Properties predicted by machine learning for possibly hypothetical materials

- La(001)/Ti-terminated 211 MAX-structured Ti2SnC(0001) interface: ML-r2SCAN+rVV10 (remark: this method failed a lab check) Young–Dupré contact angle 1 deg
- Ti(0001)/FeB-structured TiSi(110) interface: ML-r2SCAN+rVV10 (remark: this method failed a lab check) Young–Dupré contact angle 56 deg
- Ru(0001)/Si-terminated caesium chloride-structured RuSi(111) interface: ML-r2SCAN+rVV10 (remark: this method failed a lab check) Young–Dupré contact angle 74 deg
- Nb(110) on TaSi2(10−11) (C40 structure): ML-r2SCAN+rVV10 (remark: this method failed a lab check) Young–Dupré contact angle 48 deg
- Y(0001)/molybdenum disilicide-structured MoSi2(001) interface: ML-r2SCAN+rVV10 (remark: this method failed a lab check) Young–Dupré contact angle 0 deg
- Re(0001)/orthorhombic perovskite-structured YAlO3(001) interface: ML-r2SCAN+rVV10 (remark: this method failed a lab check) Young–Dupré contact angle 119 deg
- Pt(111) on B-ended AlB2(10−14) (aluminium diboride structure): ML-r2SCAN+rVV10 (remark: this method failed a lab check) Young–Dupré contact angle 12 deg
- Co(0001)/HfO2(110) (polar orthorhombic hafnia type) interface: ML-r2SCAN+rVV10 (remark: this method failed a lab check) Young–Dupré contact angle 109 deg
- Rh(111)/N-terminated TaN(11−21) (ε-TaN type) interface: ML-r2SCAN+rVV10 (remark: this method failed a lab check) Young–Dupré contact angle 72 deg
- Pb(111) on BaO(001) (rock salt structure): ML-r2SCAN+rVV10 (remark: this method failed a lab check) Young–Dupré contact angle 79 deg
- CoAl(110)/Ca-terminated orthorhombic perovskite-structured CaZrO3(010) interface: ML-r2SCAN+rVV10 (remark: this method failed a lab check) Young–Dupré contact angle 123 deg
- TiN(001) on CaZrO3(001) (orthorhombic perovskite structure): ML-r2SCAN+rVV10 (remark: this method failed a lab check) Young–Dupré contact angle 101 deg
- Pt(001) on Ta-ended TaN(0001) (ε-TaN structure): ML-r2SCAN+rVV10 (remark: this method failed a lab check) Young–Dupré contact angle 0 deg
- Co(0001)/C40-structured TaSi2(0001) interface: ML-r2SCAN+rVV10 (remark: this method failed a lab check) Young–Dupré contact angle 35 deg
- Nb(110)/TaN-terminated ε-Fe2N-structured Ta2N(−12−11) interface: ML-r2SCAN+rVV10 (remark: this method failed a lab check) Young–Dupré contact angle 45 deg
- Rh(111)/TaN-terminated ε-Fe2N-structured Ta2N(10−11) interface: ML-r2SCAN+rVV10 (remark: this method failed a lab check) Young–Dupré contact angle 66 deg